{"formula": "Ti6NbMo2", "sg": "P-3m1", "xc": "ML-r²SCAN", "ωp [eV]": 3.39}